Estimates, from a fitted model

Columns: ML-estimated static dielectric constant; ML-estimated band gap E_g [eV]; ML-estimated volume per atom [Å³]; ML-estimated temperature of fusion [K]
CaO<sub>4</sub>SnSr = 13.7 4.79 13.86 2216
Ba<sub>6</sub>Bi<sub>3</sub>Ca<sub>2</sub>Nb<sub>5</sub>O<sub>25</sub> = 68 3.09 14.82 1735
Ba<sub>2</sub>CuO<sub>7</sub>Sn<sub>2</sub> = 13.1 2.51 15.23 1817
Ti2As2H4O11 [P-1] = 12.5 3.52 10.77 892
LaNb<sub>3</sub>Sr<sub>3</sub>Te<sub>12</sub> [R-3, rhombohedral] = 24.0 0.52 31.7 1345
Ca<sub>2</sub>Nd<sub>2</sub>NiO<sub>14</sub>Si<sub>4</sub> = 10.7 4.69 12.15 1846
EuHo<sub>0.5</sub>Gd<sub>1.5</sub>BeO<sub>5</sub> = 18.0 2.88 12.79 2082
NaSrVO4 = 10.0 3.67 14.28 1490
Ba1.92Nd0.04Ce0.04MgGe1.6Ti0.4O7 [P-421m] = 10.9 4.50 15.61 1729
Ni<sub>3</sub>O<sub>16</sub>P<sub>4</sub>Ru<sub>2</sub> = 7.4 1.92 10.89 1404
La<sub>0.375</sub>Li<sub>0.375</sub>Sr<sub>0.15</sub>Ba<sub>0.1</sub>TiO<sub>3</sub> = 123 3.38 11.51 1844
La<sub>2</sub>O<sub>27</sub>Sr<sub>6</sub>Ta<sub>6</sub>W = 33.3 4.03 13.88 1923
Nd<sub>2</sub>O<sub>7</sub>Sc<sub>2</sub>Sr = 23.8 5.32 13.63 2370
Cs<sub>3</sub>N = 10.9 1.02 43.8 571
BaBi<sub>2</sub>Nb<sub>2</sub>O<sub>9</sub> = 180 3.39 13.96 1533
MgNi<sub>2</sub>O<sub>7</sub>Si<sub>2</sub> = 7.4 4.66 9.94 1821
Ba<sub>0.46</sub>Sr<sub>0.54</sub>VO<sub>3</sub> = 49.8 0.86 11.85 2043
AsBi<sub>2</sub>Se<sub>2</sub> = 85 0.38 27.2 899
Ag<sub>3</sub>F<sub>6</sub>Gd = 9.3 3.56 15.05 927
BiSbSSe2 = 113 0.71 26.5 921
Ti<sub>0.43</sub>In<sub>0.57</sub>N = 36.2 1.39 12.30 1693
Pr<sub>2</sub>S<sub>9</sub>W<sub>2</sub> = 17.0 1.71 22.6 1434
Fe<sub>2</sub>HoO<sub>4</sub> = 19.9 0.44 12.38 1799
Dy2ZrCuO6 = 18.5 2.21 12.41 2163